Estimates, from a fitted model

Columns: ML-estimated static dielectric constant; ML-estimated Debye characteristic temperature [kelvin]; ML-estimated shear modulus [GPa]; ML-estimated highest phonon frequency [cm⁻¹]
Cs0.12K0.68Fe1.6S2: 11.6 234 13.9 423
Sr5Sc6H2O15: 19.0 488 68 1318
Sr2NiSi2O7: 8.4 491 47.5 1033
Sr0.96Ba0.04LaGaO4: 22.3 437 63 673
Na0.85Sr0.15Ti2BiO6: 184 442 65 816
Cs3GaCl6: 6.0 138 5.8 313
K2Sr2Fe4Si6O21: 9.2 527 49.9 1060
Re0.1Mo0.9O3: 20.9 354 33.4 1019